Estimated by a model fitted to DFT

rutile SnO2, single Ge atom replacing Sn next to the O monovacancy | ML-estimated HSE06 | association energy for Ge_Sn(0) + v_O(0) → Ge_Sn–v_O(0) 0.4 eV
4H-SiC, Be on the Si sublattice immediately neighbouring an interstitial N atom | ML-HSE06 | binding energy of the neutral pair 3.46 eV
monoclinic HfO2 [P21/c], first-neighbour pair formed by the N_O substitutional defect and one Cu atom in place of a host Hf atom | ML-predicted HSE06 | binding energy (positive if they attract) (Fermi level at mid-gap) -0.05 eV
rock-salt MgO, Na on Mg's site next to interstitial Be | estimated HSE06 | binding energy of the pair in charge state -1 0.22 eV